Machine-learning estimates, not calculations

Q: What does ML-estimated r2SCAN+rVV10 give for P63/mmc MnBi(10-10) on Pm-3m NiAl(110)?
A: The interfacial work of separation is 1.4 J/m².

Q: What does ML-estimated r2SCAN+rVV10 give for Pm-3m ScPd3(111) on Im-3m Nb(111)?
A: The interfacial work of separation is 3.7 J/m².

Q: What does ML-estimated r2SCAN+rVV10 give for P-6m2 TaN(10-11) on P63/mmc Zr(10-10)?
A: The interfacial work of separation is 4.1 J/m².

Q: What does ML-estimated r2SCAN+rVV10 give for α-Ti₂Se(110) on a monoclinic vanadium pentoxide (001) substrate (remark: this method failed a lab check: work of separation)?
A: The interfacial work of separation is 4.1 J/m².

Q: What does ML-estimated r2SCAN+rVV10 give for body-centered cubic tantalum(100) on an orthorhombic scandium(III) sulfide (001) substrate (remark: this method failed a lab check: work of separation)?
A: The interfacial work of separation is 1.8 J/m².

Task: estimate the ML-estimated r2SCAN+rVV10 result for face-centered cubic lead(100) on a tetragonal zinc germanium phosphide (100) substrate (remark: this method failed a lab check: work of separation).
Answer: interfacial work of separation 0.8 J/m²

Q: What does ML-estimated r2SCAN+rVV10 give for hexagonal tantalum diboride (0001) on a cubic TaIr₃(111) substrate?
A: The interfacial work of separation is 6 J/m².

Task: estimate the ML-estimated r2SCAN+rVV10 result for Pm-3m TiRe(100) on Fm-3m Al(111).
Answer: interfacial work of separation 4.9 J/m²

Q: What does ML-estimated r2SCAN+rVV10 give for B2 TbZn(100) on an orthorhombic indium(I) iodide (010) substrate (remark: this method failed a lab check: work of separation)?
A: The interfacial work of separation is 1.8 J/m².

Q: What does ML-estimated r2SCAN+rVV10 give for P63/mcm Hf5Si3(10-11) on R-3m RbYS2(10-14) (remark: this method failed a lab check: work of separation)?
A: The interfacial work of separation is 1.2 J/m².

Task: estimate the ML-estimated r2SCAN+rVV10 result for I4/mcm Fe2B(001) on F-43m BeSe(100) (remark: this method failed a lab check: work of separation).
Answer: interfacial work of separation 1.9 J/m²

Task: estimate the ML-estimated r2SCAN+rVV10 result for tetragonal dimolybdenum nitride (001) on a hexagonal SrAs(101̄0) substrate (remark: this method failed a lab check: work of separation).
Answer: interfacial work of separation 1.8 J/m²

Q: What does ML-estimated r2SCAN+rVV10 give for cubic SrTl(110) on a cubic zinc gallate (110) substrate (remark: this method failed a lab check: work of separation)?
A: The interfacial work of separation is 1.5 J/m².

Task: estimate the ML-estimated r2SCAN+rVV10 result for Fm-3m LaMg3(111) on Fm-3m YB12(111).
Answer: interfacial work of separation 4 J/m²

Q: What does ML-estimated r2SCAN+rVV10 give for Fm-3m LiBr(110) on F-43m ZnSe(110)?
A: The interfacial work of separation is 0.7 J/m².

Task: estimate the ML-estimated r2SCAN+rVV10 result for trigonal IrGe₄(0001) on a hexagonal Nb₄AlC₃(0001) substrate.
Answer: interfacial work of separation 4 J/m²

Task: estimate the ML-estimated r2SCAN+rVV10 result for cubic boron phosphide (110) on a cubic lanthanum nitride (100) substrate.
Answer: interfacial work of separation 0.9 J/m²

Q: What does ML-estimated r2SCAN+rVV10 give for Pm-3n W(100) on Pnma Co2Si(100)?
A: The interfacial work of separation is 6 J/m².

Task: estimate the ML-estimated r2SCAN+rVV10 result for cubic Ca₃BiN(110) on a cubic barium zirconate (110) substrate.
Answer: interfacial work of separation 0.7 J/m²

Q: What does ML-estimated r2SCAN+rVV10 give for hexagonal Zr₅Si₃(101̄0) on a cubic cadmium telluride (110) substrate (remark: this method failed a lab check: work of separation)?
A: The interfacial work of separation is 1.9 J/m².

Q: What does ML-estimated r2SCAN+rVV10 give for tetragonal copper dialuminide (101) on an anti-ThCr2Si2-type Gd₂BiO₂(001) substrate?
A: The interfacial work of separation is 2 J/m².

Task: estimate the ML-estimated r2SCAN+rVV10 result for I4/mmm Gd2BiO2(101) on P4mm PbTiO3(100) (remark: this method failed a lab check: work of separation).
Answer: interfacial work of separation 2.1 J/m²

Q: What does ML-estimated r2SCAN+rVV10 give for B2 TbZn(110) on a cubic titanium nickel tin (110) substrate (remark: this method failed a lab check: work of separation)?
A: The interfacial work of separation is 2.8 J/m².

Q: What does ML-estimated r2SCAN+rVV10 give for cubic scandium antimonide (100) on a body-centered cubic potassium(110) substrate?
A: The interfacial work of separation is 0.7 J/m².

Q: What does ML-estimated r2SCAN+rVV10 give for orthorhombic dinickel silicide (100) on a monoclinic arsenic telluride (001) substrate (remark: this method failed a lab check: work of separation)?
A: The interfacial work of separation is 1.9 J/m².

Q: What does ML-estimated r2SCAN+rVV10 give for face-centered cubic platinum(110) on a CsCl-type YAg(110) substrate?
A: The interfacial work of separation is 4.6 J/m².

Task: estimate the ML-estimated r2SCAN+rVV10 result for emplectite BiCuS₂(001) on a tetragonal Cu₂CdSiTe₄(001) substrate.
Answer: interfacial work of separation 0.4 J/m²

Q: What does ML-estimated r2SCAN+rVV10 give for Sr(111) on Sc2Si2O7(110) (thortveitite structure) (remark: this method failed a lab check: a work of adhesion's change between two substrates)?
A: The interfacial work of separation is 0.8 J/m².

Task: estimate the ML-estimated r2SCAN+rVV10 result for B2 NdZn(110) on an orthorhombic phosphorus(010) substrate (remark: this method failed a lab check: work of separation).
Answer: interfacial work of separation 1.7 J/m²

Q: What does ML-estimated r2SCAN+rVV10 give for monoclinic cobalt monogermanide (001) on a hexagonal cadmium sulfide (101̄0) substrate (remark: this method failed a lab check: work of separation)?
A: The interfacial work of separation is 1.5 J/m².

Q: What does ML-estimated r2SCAN+rVV10 give for Co(0001) on Ni2B(101) (CuAl2 structure) (remark: this method has passed no lab check, and failed one on pairs that react)?
A: The interfacial work of separation is 4.1 J/m².

Q: What does ML-estimated r2SCAN+rVV10 give for I41/amd Sn(100) on Pnma CaZrO3(001) (remark: this method failed a lab check: work of separation)?
A: The interfacial work of separation is 0.7 J/m².